ML-r2SCAN+rVV10 predicts that the (10-3) surface of BiInS3 (space group P21/m) (from the bulk band edges) has an ionization energy of 6.19 eV. ML-DFT (r2SCAN) predicts that a (010) slab of Al3FeN4 (space group Cm) (from the bulk band edges) has an ionization energy of 5.29 eV. ML-hybrid DFT (HSE06) gives a (101) slab of BaMn3SeO8 (space group C2) (from the bulk band edges) an ionization energy of 6.05 eV. ML-hybrid DFT (HSE06) predicts that a (100) slab of BaAgTeF (space group P4/nmm) (from the bulk band edges) has an ionization energy of 4.16 eV.